These calculated values have been blurred a little, so none is exact.

Entry for a Sb₂Te₃/MgPSe₃ van der Waals heterostructure: approximate r2SCAN+rVV10 with HSE06 band edges electron barrier from the lower sheet into the upper = about -1.12 eV.
The conduction offset (film less substrate) for a Cu₃NbS₄(110)/cubic GaN(110) heterostructure, according to approximate r2SCAN+rVV10 with HSE06 band edges, is 0.58 eV.
With exchange and correlation described by approximate r²SCAN, the transition level above valence band (0/-1) for a Cl–Mg defect pair (ClC–MgSi) in 4H-silicon carbide is about 2.38 eV.
Next is C on O's site next to C on O's site in beta-Ga2O3 (C2/m) (remark: C_O–C_O(+4) may not be converged; the host may rearrange around C_O–C_O(+4)), where approximate r²SCAN puts the metastable transition level above valence band (+5/+4) at about -0.39 eV.
For reference, the approximate HSE06 binding energy (positive if they attract) (C_O(+4) + Hf_Ga(+1) → C_O–Hf_Ga(+5)) for a C–Hf defect pair (CO–HfGa) in monoclinic gallium oxide (remark: C_O–Hf_Ga(+5) may not be converged; the host may rearrange around C_O–Hf_Ga(+5)) is about -2.03 eV.
In this work, the conduction offset (film less substrate) for an AlSb(100)/BaO₂(001) heterostructure at the approximate r2SCAN+rVV10 with HSE06 band edges level is about -0.8 eV.
For the binding energy (positive if they attract) (between neutral defects) of a Si–Y defect pair (SiAl–YAl) in α-alumina, approximate HSE06 yields 0.36 eV.
Here the segregation energy (from the interior of Ge) for an interstitial hydrogen impurity at the film-substrate interface of Si₀.₅Ge₀.₅ on Ge(001) (impurity sheet density 1.55×10¹⁴ cm⁻²) (remark: the alloy is an ordered stand-in) is given by approximate HSE06 as about -0.08 eV.
Modelling a Be–Be defect pair (BeSi–BeSi) in 4H-silicon carbide (P6₃mc, #186) (remark: Be_Si–Be_Si can rearrange into a lower defect) with approximate r²SCAN, one finds that the transition level above valence band (-1/-2) is about 0.5 eV.
The approximate r²SCAN functional places the binding energy (positive if they attract) (C_N(-1) + O_N(+1) → C_N–O_N(0)) for a C–O defect pair (CN–ON) in zinc-blende boron nitride at 1.1 eV.
Next is Sn in place of Al or Ga at the interface of Al0.5Ga0.5As on GaAs(001) (0.78×10¹⁴ per cm²), where approximate r²SCAN puts the segregation energy (from the interior of Al0.5Ga0.5As) at 0.00 eV.
